Crystal	Space group	System	Theory	Remark	Result
TaRu contact on β-Ga2O3(001)	-	-	ML-r²SCAN with HSE06 band edges	this method failed a lab check	electron barrier 0.12 eV
BaMg3TiN4	Cm	niobium atom occupying a titanium lattice site, in the growth that favours it most	ML-r²SCAN with HSE06 band edges	further charges may be stable	formation energy with Fermi level in mid gap 0.17 eV
Ga2NiTe2AuS2	Pmm2	(021) facet	ML-RPBE	-	adsorption energy of OH by RPBE 0.17 eV
NaSr3CoO6	R-3c	(11-26) facet, from the bulk band edges	ML-r²SCAN+U	-	ionization energy 4.31 eV
SrSc2O2	P21	-	ML-r²SCAN	-	phonon-limited resistivity at 300 K 59 μΩ cm
PdCu contact on AlGaSb2(110)	-	-	ML-r²SCAN	-	interface energy -0.54 J/m²
Cd4Te3O	Pmm2	-	ML-r²SCAN+rVV10	-	bulk modulus 47.3 GPa
trigonal BaMg2Sb2(10-11) covered by orthorhombic BaPd(010)	-	-	ML-r²SCAN+rVV10	this method failed a lab check	work of separation 0.73 J/m²
CuAl2Se4	I-4	-	ML-r²SCAN+rVV10	-	estimated band gap 0.00 eV
Mo(110)–monolayer BiOCl interface	-	-	ML-r²SCAN+rVV10	-	unrelaxed work of separation 0.89 J/m²
ordered KGaTe0.5S1.5	C2	-	ML-r²SCAN+rVV10	-	shear modulus 11.6 GPa
TaB contact on InGaAs2(110)	-	-	ML-r²SCAN with HSE06 band edges	this method failed a lab check	electron barrier -0.16 eV
a-Si0.73Y0.14Ti0.07Al0.06O0.95N0.633	-	-	ML-r²SCAN	a learned potential made the glass	formation energy -2.25 eV/atom
Y2In4SnTeS13	P-1	-	ML-r²SCAN+rVV10	-	energy of formation -0.96 eV/atom
La3CuSnSe7	P63	aluminum atom occupying a tin lattice site	ML-HSE06	further charges may be stable	transition level above valence band (0/-1) 0.12 eV
a-Si0.71La0.29O1.304N0.368	-	-	an ML model of a learned potential	-	density 3.82 g/cm³
CoPt2Ge3	P21/c	(100) facet	ML-RPBE	-	adsorption energy of H by RPBE -0.12 eV
BaZrO3/LaInO3 heterojunction on Ba0.5Ca0.5Zr0.25Hf0.75O3(001)	-	-	an ML model of a dielectric-dependent hybrid + SOC	this method failed a lab check	hole barrier from the first layer into the second -0.45 eV
a-Al24Te7Se69	-	-	ML-r²SCAN+D3	a learned potential made the glass	estimated gap without tail states 1.42 eV
P63/mmc Lu(0001) on R-3m CdCl2(0001)	-	-	ML-r²SCAN+rVV10	this method failed a lab check	work of separation 1.63 J/m²
YAs3O9	P21/m	(100) facet, from the bulk band edges	ML-HSE06	-	ionization energy 9.56 eV
a-(SiO2)0.913(Y2O3)0.087	-	-	ML-r²SCAN	a learned potential made the glass	static dielectric constant 5.49
ordered Na0.5Li0.5F	P4/nmm	-	ML-r²SCAN	-	hole mass 4.0 m_e
In2MoO6	P21/c	In migration by the interstitial mechanism, charge: 3, path: the easiest	ML-r²SCAN on a learned potential's paths	-	migration barrier 0.95 eV
Tl(0001)/BN(0001) (layered boron nitride type) interface	-	-	ML-r²SCAN+rVV10 with HSE06 band edges	-	electron barrier 2.32 eV
monoclinic XeF3(10-1) covered by hexagonal ZrB2(0001)	-	-	ML-r²SCAN+rVV10 with HSE06 band edges	this method failed a lab check	electron barrier 1.63 eV
Cu(111)–monolayer α-In2Se3 (tetrahedral In down) interface	-	-	ML-r²SCAN+rVV10 with HSE06 band edges	this method failed a lab check	electron barrier 0.28 eV
CaYb(CN2)Br2	Cm	-	ML-r²SCAN	-	mean electron mass 0.64 m_e
Rb2MgSnTe4	P-1	(001) facet	ML-r²SCAN+rVV10	-	surface energy 0.23 J/m2
AlGaAs (Al fraction 0.8125)/MgS0.25Se0.5625Te0.1875 heterojunction on InP(110)	-	-	ML-HSE06 + SOC	this method failed a lab check	electron barrier from the first layer into the second 0.12 eV
Y3Al13Te21	Cm	-	ML-r²SCAN	-	hole mass 3.14 m_e
Mo3Ga contact on AlGaN2(000-1)	-	-	ML-r²SCAN with HSE06 band edges	this method failed a lab check	electron barrier 1.92 eV